ML-r2SCAN+rVV10 with HSE06 band edges predicts that TiS2(0001) on top of BeTe(100), fit 2 has a valence band step from BeTe to TiS2 of -0.2 eV. ML-r2SCAN+U predicts that Mn2S3O8 in P63mc has a shear modulus μ of 20 GPa. ML-DFT-r2SCAN gives RhCoAl(021) in Cmcm a work function φ of 4.4 eV. ML-DFT-r2SCAN gives Yb2AlSbO6 in I4/m a predicted E_g of 0.0 eV. ML-r2SCAN+rVV10 gives ordered Rb0.5K0.5Sn0.5Si1.5As3 in C2/c (remark: without LO-TO splitting) a highest Γ-point phonon frequency of 428 1/cm. ML-DFT-HSE06 gives YIn2Ag3Se6 in P3m1 a predicted E_g of 0.2 eV. ML-DFT-r2SCAN gives Ta2MoRu5B2(111) in F-43m a surface formation energy of 3.0 J m-2. ML-r2SCAN+rVV10 with HSE06 band edges gives LaOBr(001) on top of Mg2NF(001) a valence band step from Mg2NF to LaOBr of -3.2 eV. ML-DFT-r2SCAN predicts that a neutral O vacancy defect (Va(O)) in Sn2VO3 in P-1 (O-rich) has a formation energy E_f of 4.3 eV. ML-DFT-r2SCAN gives Pb3Fe2Te2Sr12(010) in Cc a valence band maximum below the vacuum level of 2.6 eV. ML-r2SCAN+U predicts that Mn8TiSn15O40 in P-1 has a formation energy of -2.0 eV atom⁻¹. ML-DFT-r2SCAN predicts that a neutral Ge vacancy defect (Vac(Ge)) in Ni3Ge7 in Im-3m (Ge-rich) has a formation energy E_f of -0.4 eV. ML-r2SCAN+rVV10 gives RbPaSe2Te in P4/mmm a conduction-band effective mass of 5 m0. ML-r2SCAN+rVV10 with HSE06 band edges predicts that SrS(100) on top of Ge(100), fit 3 has a valence band step from Ge to SrS of -2.5 eV. ML-r2SCAN+rVV10 with HSE06 band edges gives ZrSe2(0001) on top of cubic GaN(100), fit 2 a valence band step from GaN to ZrSe2 of 1.7 eV. ML-DFT-r2SCAN predicts that amorphous P59Si41 oxide (remark: a learned potential made the glass) has a static dielectric constant ε_0 of 4.5. ML-r2SCAN+rVV10 with HSE06 band edges predicts that C2/m Ni3Sn4(100) on Fm-3m PbF2(111) (remark: this method failed a lab check) has an n-SBH of 1.8 eV. an ML model of a dielectric-dependent hybrid + spin-orbit coupling gives SrSnO3/SrSn0.5Ti0.5O3 on SrTiO3(001) (remark: this method failed a lab check) a valence band step from SrSn0.5Ti0.5O3 to SrSnO3 of -0.3 eV. ML-DFT-r2SCAN gives Zr3O2 in P-3m1 a predicted E_g of 0.0 eV. ML-r2SCAN+rVV10 predicts that amorphous Sb36S64 (remark: a learned potential made the glass) has an energy of formation of -0.2 eV atom⁻¹. ML-DFT-r2SCAN predicts that the (010) surface of Sr4SnBi in Cmmm has a surface formation energy of 0.4 J m-2. ML-DFT-r2SCAN predicts that a-Ni54Si35Nb11 (remark: a learned potential made the glass) has a volumetric mass density of 7.2 g/cm³. ML-DFT-r2SCAN gives amorphous Ta43Si40Al17 oxynitride with 31% N (remark: a learned potential made the glass) a ΔE_f of -2.3 eV atom⁻¹. ML-DFT-r2SCAN predicts that Rb2Sr6Se3Br8 in P-3m1 has a formation energy of -2.3 eV atom⁻¹. ML-r2SCAN+U gives Zn2P2O7 in Cc a predicted E_g of 4.6 eV. ML-DFT-r2SCAN predicts that Pd3Ta in contact with amorphous ZrO2, with 7 interfacial O atoms per nm² (remark: a learned potential made the glass; this method failed a lab check) has a Φ_m,eff of 5.0 eV. ML-DFT-r2SCAN predicts that Cd2SnSiP4 in I-4 (remark: without LO-TO splitting) has a highest Γ-point phonon frequency of 450 1/cm. ML-DFT-r2SCAN gives Ce9Tl3CuSi6Ni3 in P3 a bulk modulus K of 66 GPa. ML-r2SCAN+rVV10 predicts that BeNiTe2PbSe2(101) in Pm has a surface formation energy of 0.4 J m-2. ML-r2SCAN+rVV10 with HSE06 band edges predicts that monolayer WSSe (S side down) on Ir(111) (remark: this method failed a lab check) has an n-SBH of 0.8 eV. ML-r2SCAN+rVV10 gives amorphous Al54Si23Sr23 oxide (remark: a learned potential made the glass) a tensile modulus of 85 GPa. ML-r2SCAN+rVV10 predicts that melt-quenched amorphous SiO2–K2O–P2O5 (69.3 mol% SiO2, 24.2 mol% K2O, 6.5 mol% P2O5) (remark: a learned potential made the glass) has an energy of formation of -2.7 eV atom⁻¹.